Estimates for ideal, clean interfaces

{"formula": "antiperovskite Ti3AlN(110)/orthorhombic SrV2O6(001) junction", "xc": "ML-r2SCAN+rVV10", "remark": "this method failed a lab check: work of separation", "work of separation [J/m²]": 3.08}
{"formula": "I213 Hg3S2Cl2(100) on F-43m ScNiBi(100)", "xc": "ML-r2SCAN+rVV10", "work of separation [J/m²]": 1.84}
{"formula": "hexagonal YGa2(0001)/rhombohedral HgIn(01-12) junction", "xc": "ML-r2SCAN+rVV10", "work of separation [J/m²]": 2.25}
{"formula": "tetragonal MnF2(100)/hexagonal K3Bi(0001) junction", "xc": "ML-r2SCAN+rVV10", "work of separation [J/m²]": 0.61}
{"formula": "pyrite-type PdAs2(100)/cubic MgS(100) junction", "xc": "ML-r2SCAN+rVV10", "remark": "this method failed a lab check: work of separation", "work of separation [J/m²]": 0.42}
{"formula": "Pm-3m YbIn(100) on Cmcm SrSn(010)", "xc": "ML-r2SCAN+rVV10", "work of separation [J/m²]": 1.19}
{"formula": "I-42d SiO2(100) on R-3c AlF3(01-12)", "xc": "ML-r2SCAN+rVV10", "work of separation [J/m²]": 2.16}
{"formula": "Fm-3m HoAs(100) on Fd-3m ScNi2(110)", "xc": "ML-r2SCAN+rVV10", "work of separation [J/m²]": 2.41}
{"formula": "orthorhombic CuTe(001)/γ-AgI(111)B junction", "xc": "ML-r2SCAN+rVV10", "remark": "this method failed a lab check: work of separation", "work of separation [J/m²]": 0.25}
{"formula": "monoclinic Ni3Sn4(100)/orthorhombic PtGe(001) junction", "xc": "ML-r2SCAN+rVV10", "work of separation [J/m²]": 2.5}
{"formula": "P63/mmc Ti(0001) on P4/mmm CoPt(001)", "xc": "ML-r2SCAN+rVV10", "work of separation [J/m²]": 6}
{"formula": "hexagonal Cd(0001)/cubic SrMg(100) junction", "xc": "ML-r2SCAN+rVV10", "work of separation [J/m²]": 1.29}